Surrogate-model predictions

Fe substituting for Si and Sc substituting for Si side by side in quartz (SiO2) (P3221) was studied in ML-estimated HSE06, where its binding energy (positive if they attract) (Fe_Si(+1) + Sc_Si(0) → Fe_Si–Sc_Si(+1)) equals 0.8 eV.
Oxygen on the silicon site paired with zinc at a silicon site in 4H-SiC was studied in surrogate HSE06, where its pair binding energy (O_Si(+1) + Zn_Si(-1) → O_Si–Zn_Si(0)) equals 1.98 eV.
N on the S site next to a Li interstitial in bulk 2H-MoS2 was studied in ML-estimated HSE06, where its binding energy of the complex formed via N_S(-1) + Li_i(+1) → N_S–Li_i(0) equals 0.88 eV.
Substitutional Ti on the Hf site complexed with vanadium at an interstitial site in monoclinic hafnium oxide (#14) was studied in ML-estimated hybrid DFT (HSE06), where its binding energy (Ti_Hf× + vanadiumᵢ• ⇌ (Ti_Hf–vanadiumᵢ)•, isolated defects minus complex) equals 0.76 eV.